formula  symmetry  system  theory  remark  result
MnSbO₄  C2/c  -  ML-r²SCAN+U  without LO-TO splitting  ω_max(Γ) 750 cm-1
MgS  R3m  Ag on Mg's site, in the growth that favours it most  ML-r²SCAN with HSE06 band edges  further charges may be stable  formation energy with the Fermi level at midgap 0.59 eV
ZrIr₃–ZnO (0001̄) interface  -  -  ML-r²SCAN with HSE06 band edges  this method failed a lab check  n-type barrier height 0.19 eV
HfMnSi2  Pbam  Mn and Si on each other's sites, charge: 0  ML-DFT-r2SCAN  -  antisite pair formation energy (nearby sites) 2.13 eV
ZnBeAlPC₄  Pna2₁  -  ML-DFT-r2SCAN  -  r2SCAN electronic dielectric constant 7.46
SrHf₀.₇₅Zr₀.₂₅O₃/Ca₀.₅Sr₀.₅SnO₃ heterojunction, (001) orientation, at the in-plane lattice constant of LaRhO₃  -  -  an ML model of a dielectric-dependent hybrid + SOC  this method failed a lab check  band offset VBM(first layer) − VBM(second layer) 0.27 eV
amorphous Ge₄₃S₃₀Se₂₇  -  -  ML-r²SCAN+D3  a learned potential made the glass  E_form -0.19 eV/atom
amorphous Ga29Ge22Te49  -  -  ML-r²SCAN+rVV10  a learned potential made the glass  mass per unit volume 5.38 g/cm3
La₂Si₂O₇  C2/m  Al dopant on a Si site (Al_Si)  ML-DFT-HSE06  further charges may be stable  donor level (+/0) above Ev 0.29 eV
amorphous Si–H (78 at.% Si and 22 at.% H, ρ = 1.891 g/cm³)  -  -  ML-r²SCAN+rVV10  a learned potential made the glass  E 68 GPa
YBS2Se  Cmc21  Se on S's site, in the growth that favours it most  ML-r²SCAN with HSE06 band edges  further charges may be stable  formation energy with the Fermi level at midgap 0.15 eV
Co3O4  I213  (100) surface, from the bulk band edges  ML-DFT-HSE06  -  ionization potential 6.60 eV